rhombohedral Gd3BiO6 in R-3 by ML-r²SCAN → hole mass 2.82 m_e
orthorhombic Zn2OS in Pmmn by ML-r²SCAN → hole mass 0.67 m_e
Ba8HfZr7O24 in I4/mmm by ML-r²SCAN → hole mass 2.58 m_e
rhombohedral Na3PSe3S in R3c by ML-r²SCAN → hole mass 1.34 m_e
Rb2MgZnF6 in P4/mmm by ML-r²SCAN → hole mass 2.34 m_e
orthorhombic KRbY2Ag4O6 in Pnma by ML-r2SCAN+U → hole mass 2.64 m_e
monoclinic C14H10ClCo3Pd in C2/c by ML-r2SCAN+rVV10 → hole mass 10.1 m_e
rhombohedral Cd2AsCl in R-3m by ML-r2SCAN+rVV10 → hole mass 0.72 m_e
Ca2Mn11Zn2Cl30 in P1 by ML-r2SCAN+U+rVV10 → hole mass 11.8 m_e
tetragonal NiSnTaO6 in P42nm by ML-r2SCAN+U → hole mass 1.90 m_e
tetragonal Mg3B2N4 in I-4 by ML-r²SCAN → hole mass 2.23 m_e
monoclinic CsRbZrSe3 in C2/c by ML-r2SCAN+rVV10 → hole mass 1.05 m_e
triclinic C11H9NO2Se in P-1 by ML-r²SCAN → hole mass 6.4 m_e
orthorhombic Rb2LiPSe4 in Fddd by ML-r2SCAN+rVV10 → hole mass 1.78 m_e
trigonal AgSbTeO6 in P-31c by ML-r²SCAN → hole mass 2.04 m_e
orthorhombic Ga3VF6 in Pnnm by ML-r2SCAN+U → hole mass 1.47 m_e